Estimates from a network trained on simulations (not first-principles results):

Crystal; Symmetry; Case; Functional; Remark; Result
BePd on Si(001), with segregated N; -; -; ML-r2SCAN with HSE06 band edges; this method failed a lab check; electron barrier 0.59 eV
BBeMgN; P-3m1; (0001) face; ML-r2SCAN+rVV10; -; work function 2.97 eV
Ca2S4Ti; Pnma; -; ML-DFT (r2SCAN); -; static dielectric constant 8.9
Au2O7S2; Pba2; H at an interstitial site (H_i); ML-r2SCAN+rVV10 with HSE06 band edges; further charges may be stable; transition level above valence band (0/-1) 2.31 eV
K2ZnTiTe4; C2/c; (100) surface; ML-r2SCAN+rVV10; -; surface energy 0.24 J/m2
silicon disulfide (SiS2); I-42d; Zn on the Si site (ZnSi); an ML model of the study of a defect (r2SCAN, against HSE06's band edges); further charges may be stable; defect's formation energy in mid-gap, under the growth that favours it 1.14 eV
Ni2Co2Se5; P63/mmc; -; ML-r2SCAN+rVV10; -; estimated band gap 0.00 eV
CuInS4Y2; Cmcm; -; ML-DFT (r2SCAN); -; electronic permittivity by r2SCAN 7.64